Rough figures, taken from calculations and perturbed at random

crystal, case, functional, remark, result
wurtzite AlN, single H interstitial immediately neighbouring a single Li atom replacing Al, approximate HSE06, -, E_C − ε(+1/0) 4.97 eV
diamond cubic Si, complex of P occupying one Si site and one P atom in place of a host Si atom at nearest-neighbour separation, approximate HSE06, -, stabilization energy of the pair in P_Si(+1) + P_Si(+1) + 2 e⁻ → P_Si–P_Si(0) 0.17 eV
hexagonal La2O3, V_La-H_i pair, approximate HSE06, the host may rearrange around v_La–H_i(0), distance of the 0/-2 level below the conduction band 3.9 eV
wurtzite GaN, +4 state of interstitial Si atoms, approximate r2SCAN, In r2SCAN another form that isn't compact lies up to 0.1 eV below the one that the barrier counts from, migration barrier (within the (0 0 1) plane) 2.12 eV